Properties predicted by machine learning for materials that may not exist (not calculations):

Hf2Si on Ga2AsSb(110) was studied in ML-r2SCAN, where its interface energy equals 0.80 J/m².
Within ML-r2SCAN, YB₁₂ deposited on ZnO (0001) is found to have an interface energy of -2.03 J/m².
MoRh₃ deposited on AlGaSb₂ (001) was studied in ML-r2SCAN, where its interface energy equals 0.11 J/m².
Ti₃AlC₂ deposited on ZnO (101̄0) was studied in ML-r2SCAN, where its interface energy equals -3.43 J/m².
Within ML-r2SCAN, TiFe deposited on AlGaN₂ (0001̄) is found to have an interface energy of 0.85 J/m².
NbB on GaAs(110) was studied in ML-r2SCAN, where its interface energy equals 1.52 J/m².
Within ML-r2SCAN, Ta2Ni on ZnO(10-10) is found to have an interface energy of -0.26 J/m².
Within ML-r2SCAN, MoIr3 on CdS(0001) is found to have an interface energy of 1.54 J/m².